## Rb8TiAs4 (space group Fd-3m)
ML-r2SCAN results
vibrational contribution to the free energy at 100 K: 6 meV/atom

## Ag6Ra2Ba4Se3O3F6 (space group P21)
ML-r2SCAN results
vibrational contribution to the free energy at 100 K: 21 meV/atom

## Co3Mg2La11Te8S19 (space group P-1)
ML-r2SCAN results
vibrational contribution to the free energy at 100 K: 25 meV/atom

## barium hexafluoroiridate(IV) (BaIrF6) (space group C2/c)
ML-r²SCAN+rVV10 results
vibrational contribution to the free energy at 100 K: 46 meV/atom

## TiSi3O6 (space group I-4m2)
ML-r²SCAN+U results
vibrational contribution to the free energy at 100 K: 93 meV/atom

## ErSr2F7 (space group P21/c)
ML-r2SCAN results
vibrational contribution to the free energy at 100 K: 41 meV/atom

## ZrVO4 (space group P2/c)
ML-r²SCAN+U results
vibrational contribution to the free energy at 100 K: 73 meV/atom

## TaLiO2F2 (space group P1)
ML-r2SCAN results
vibrational contribution to the free energy at 100 K: 62 meV/atom